Estimates, from a fitted model

For each compound: ML-estimated formation enthalpy [eV per atom]; ML-estimated melting point [kelvins]; ML-estimated thermal conductivity [W/(m K)]; ML-estimated hardness [GPa]; ML-estimated volume per atom [Å³]
Al₃Ni₅: -0.54 1554 29.8 5.1 11.71
CsTcO₄: -1.8 816 1.55 1.35 20.6
NbV2: -0.09 2087 14.2 4.52 15.34
Zn5Sb3: -0.10 841 4.08 1.59 23.3
K₂TiBr₆: -1.7 815 0.61 0.84 31.2
PrCrRuF6: -3.0 1312 1.91 5.1 13.88
Y4Sn3: -0.8 1848 1.52 3.08 28.0
La₃Te₃Br₂: -2.0 1559 1.04 1.81 31.9